All values below are estimates from a machine-learned model of what the named method would give, not calculations or measurements. Some random noise has been added.

Evaluating the trap binding energy (last interstitial only, all species neutral, positive if trapped) for a vacancy whose nearest neighbours include one C in diamond cubic Si (Fd-3m, no. 227) with a single lithium interstitial attached with surrogate HSE06 gives 2.39 eV.
Property: work of separation; system: Mo (110) in contact with TaN-terminated Ta2N (11-21) across an interface containing an amount of fluorine equivalent to 0.56 ML (remark: this method has passed no lab check, and failed one on pairs that react); surrogate r2SCAN+rVV10 value: 1.1 J/m2.
Q: What is the surrogate HSE06 neutral complex binding energy for the copper adatom adjacent to an added niobium atom on top of the layer in ML MoS2? A: 2.0 eV.
The surrogate r²SCAN data give the interfacial segregation energy for interstitial nitrogen located at the SiGe (001)/HfC boundary (remark: an idealized interface) as -3.6 eV.
With the surrogate r²SCAN functional, the bulk-to-interface segregation energy for an interface between Ti5Si3 and Ge (110) containing lithium at an interstitial site (remark: an idealized interface) works out to -0.57 eV.
The surrogate r²SCAN number for the minimum segregation energy (interface minus semiconductor interior, at the most favourable site) of a single antimony atom replacing Si where CuGa2 meets Si (111) (remark: an idealized interface) is about -0.8 eV.
The binding energy (positive if they attract) (between neutral defects) that surrogate HSE06 assigns to substitutional Cd on the Ge site paired with interstitial Mn in zinc-blende Si$_{0.5}$Ge$_{0.5}$ (chemically ordered alloy) is 1.7 eV.
With the surrogate r²SCAN functional, the relaxed separation work for an interface holding oxygen impurities at 4.5e14 cm⁻² between Na (110) and OsB2 (110) (remark: not checked against measurements) works out to 1.9 J/m2.
With surrogate r²SCAN, the segregation energy (minimum dopant energy over interface sites minus its energy within the semiconductor) for substitutional nitrogen sitting between the MoN film and the Si (110) surface (remark: an idealized interface) is -1.9 eV.
